- PbHfO$_3$/Sr$_{0.5}$Ca$_{0.5}$ZrO$_3$ heterojunction, pseudomorphic on BaSnO$_3$(001): an ML model of a dielectric-dependent hybrid with spin–orbit coupling (remark: this method failed a lab check) VBO (PbHfO$_3$ − Sr$_{0.5}$Ca$_{0.5}$ZrO$_3$) 1.19 eV
- Mg$_2$CaTeO$_6$ in I4/m: ML-r²SCAN+rVV10 E$_f$ -2.43 eV per atom